## trilithium antimonide (No. 194), (Li_Sb + Sb_Li) defect complex, charge: 0
ML-r²SCAN+rVV10 results
swap energy ΔE_swap for two nearby atoms: 3.99 eV

## Sc3Zn2Sn (No. 65), (Zn_Sn + Sn_Zn) defect complex, charge: 0
ML-r²SCAN results
swap energy ΔE_swap for two nearby atoms: 0.05 eV

## Sr3In2As4 (C2/c), Sr and In on each other's sites, charge: 0
ML-r²SCAN+rVV10 results
swap energy ΔE_swap for two nearby atoms: 2.37 eV

## Os3IrO8 (No. 71), (Ir_Os + Os_Ir) defect complex, charge: 0
ML-r²SCAN results
swap energy ΔE_swap for two nearby atoms: -0.04 eV

## YYb2LaPd (No. 123), (Yb_Y + Y_Yb) defect complex, charge: 0
ML-r²SCAN results
swap energy ΔE_swap for two nearby atoms: 0.03 eV

## Nb16Sn5C12 (No. 187), (C_Sn + Sn_C) defect complex, charge: 0
ML-r²SCAN results
swap energy ΔE_swap for two nearby atoms: 4.46 eV

## Fe3Ir20B6 (No. 225), (Ir_Fe + Fe_Ir) defect complex, charge: 0
ML-r²SCAN results
swap energy ΔE_swap for two nearby atoms: 0.39 eV

## BiMg2TaO6 (Cmcm), Bi and Mg on each other's sites, charge: 0
ML-r²SCAN results
swap energy ΔE_swap for two nearby atoms: 1.70 eV